Estimates from a network trained on simulations for known or invented materials

At the ML-r2SCAN level, a-Si0.4Mg0.38Zn0.22O1.4 (remark: a learned potential made the glass) shows a dielectric constant κ (static) of 8.

According to ML-r2SCAN, amorphous aluminum oxynitride (AlO1.369N0.087) (remark: a learned potential made the glass) has a dielectric constant κ (static) of 9.

At the ML-r2SCAN level, amorphous Ga95In5 oxynitride with 22% N (remark: a learned potential made the glass) shows a dielectric constant κ (static) of 12.

At the ML-r2SCAN level, a-Si0.57In0.43O1.78 (remark: a learned potential made the glass) shows a dielectric constant κ (static) of 8.

At the ML-r2SCAN level, amorphous Nb89La6Cu3Si2 oxide (remark: a learned potential made the glass) shows a dielectric constant κ (static) of 24.

At the ML-r2SCAN level, a-Ti0.53In0.3Ta0.17O1.94 (remark: a learned potential made the glass) shows a dielectric constant κ (static) of 24.

At the ML-r2SCAN level, a-S0.49Ge0.25Se0.16As0.1 (remark: a learned potential made the glass) shows a dielectric constant κ (static) of 6.9.

At the ML-r2SCAN level, a-Ga0.69Al0.18Sn0.13O1.57 (remark: a learned potential made the glass) shows a dielectric constant κ (static) of 11.

According to ML-r2SCAN, a-Ti0.54Zr0.24Ta0.22O2.11 (remark: a learned potential made the glass) has a dielectric constant κ (static) of 26.

At the ML-r2SCAN level, a-Ge0.35In0.29Sn0.27Zn0.09O1.76 (remark: a learned potential made the glass) shows a dielectric constant κ (static) of 13.

At the ML-r2SCAN level, amorphous Ti77Hf16Bi7 oxide (remark: a learned potential made the glass) shows a dielectric constant κ (static) of 29.

According to ML-r2SCAN, a-Nb0.39Ge0.34As0.27 (remark: a learned potential made the glass) has a dielectric constant κ (static) of 19.

At the ML-r2SCAN level, amorphous hafnium niobium lanthanum aluminum oxynitride (Hf0.52Nb0.22La0.21Al0.05O0.609N0.914) (remark: a learned potential made the glass) shows a dielectric constant κ (static) of 26.

According to ML-r2SCAN, a-Se0.44Sb0.32Si0.24 (remark: a learned potential made the glass) has a dielectric constant κ (static) of 14.

At the ML-r2SCAN level, a-Ge-Ga-Se (30 at.% Ga and 30 at.% Se, balance Ge) (remark: a learned potential made the glass) shows a dielectric constant κ (static) of 17.

At the ML-r2SCAN level, amorphous Al61Ge27Si12 oxide (remark: a learned potential made the glass) shows a dielectric constant κ (static) of 8.